RaZr7Bi2WO21 in P1; ML-r2SCAN meta-GGA; electron effective mass 6 m_e
Ba2MnO4 in P21/c; ML-r2SCAN+U; electron effective mass 11 m_e
triclinic Rb2NaLiBi2Cl12 in P1, #1; ML-r2SCAN+U; electron effective mass 5 m_e
Mg6BeFeO8 in P4/mmm; ML-r2SCAN+U; electron effective mass 1.7 m_e
tetragonal Rb2BrSbS4 in I-4, #82; ML-r2SCAN+rVV10; electron effective mass 1.3 m_e
monoclinic Rb3NaNp2Te6 in C2/m, #12; ML-r2SCAN+rVV10; electron effective mass 12 m_e
monoclinic aluminum niobate in P2/c, #13; ML-r2SCAN meta-GGA; electron effective mass 1.8 m_e
orthorhombic Ba2PrInTe5 in Cmc21, #36; ML-r2SCAN+rVV10; electron effective mass 0.26 m_e
monoclinic CeS2Cl2 in C2/m, #12; ML-r2SCAN+rVV10; electron effective mass 42 m_e
triclinic CaLuAl3Se7 in P-1, #2, carriers: electrons; ML-HSE06 with spin-orbit coupling where it matters, over all directions; electron effective mass 0.7 m_e
rhombohedral GdSiTe3 in R-3, #148; ML-r2SCAN+rVV10; electron effective mass 0.8 m_e
rhombohedral Sc6TeO12 in R-3, #148; ML-r2SCAN meta-GGA; electron effective mass 2.6 m_e